Properties predicted by machine learning for possibly hypothetical materials (not calculations):

Task: estimate the ML model of the study of adsorption in HSE06 (starting from r²SCAN's structures) result for the (01-12) surface of BaNiO2 (space group P3121).
Answer: H adsorption energy (HSE06) -0.9 eV

Task: estimate the ML-r2SCAN result for the (001) surface of La4Pd2Ag5 (space group P2/m).
Answer: ΔE_O* (r2SCAN) -2.5 eV

Q: What does ML-r2SCAN give for orthorhombic SmIr2Al(001) (space group Pmma)?
A: The adsorption energy of NH2 calculated with the r²SCAN functional is -0.9 eV.

Task: estimate the ML model of the study of adsorption in HSE06+D4 (starting from r²SCAN's structures) result for rhombohedral K2Na3B3(21-34) (space group R-3).
Answer: ΔE_S* (HSE06+D4) -2.3 eV

Task: estimate the ML-RPBE result for orthorhombic NbCrCo(124) (space group Amm2).
Answer: OH adsorption energy (RPBE) -1.6 eV

Task: estimate the ML-r2SCAN result for orthorhombic In3AsS2(011) (space group Immm).
Answer: ΔE_O* (r2SCAN) 0.7 eV

Q: What does ML-r2SCAN give for monoclinic Rb3Y2UTe6(001) (space group C2/m)?
A: The ΔE_F* (r2SCAN) is -2.0 eV.

Task: estimate the ML-r2SCAN result for the (100) surface of SrO (space group Fm-3m).
Answer: ΔE_F* (r2SCAN) 0.7 eV

Q: What does ML-r2SCAN give for tetragonal HoMg4S2(221) (space group P42/mnm)?
A: The ΔE_H* (r2SCAN) is -0.7 eV.

Q: What does ML-r2SCAN give for tetragonal Cr2RhPt2(112) (space group P4/nmm)?
A: The adsorption energy of NH3 calculated with the r²SCAN functional is -1.3 eV.

Task: estimate the ML-RPBE result for the (011) surface of SrTa2N3 (space group Immm).
Answer: E_ads(O) from RPBE -1.7 eV

Q: What does ML-r2SCAN give for orthorhombic Hf3GeN(130) (space group Cmcm)?
A: The ΔE_O* (r2SCAN) is -3.3 eV.

Q: What does ML-RPBE give for tetragonal MnRuGeIn(100) (space group P42/mmc)?
A: The E_ads(H) from RPBE is -0.3 eV.

Q: What does ML-RPBE give for cubic stannous sulfide(100) (space group Fm-3m)?
A: The CO adsorption energy (RPBE) is 0.0 eV.

Task: estimate the ML model of the study of adsorption in HSE06+D4 (starting from r²SCAN's structures) result for the (221) surface of Pt5Ga3 (space group Cmmm).
Answer: ΔE_S* (HSE06+D4) -1.4 eV

Q: What does ML-RPBE give for cubic SrAuIn2(110) (space group Fm-3m)?
A: The CO adsorption energy (RPBE) is -0.3 eV.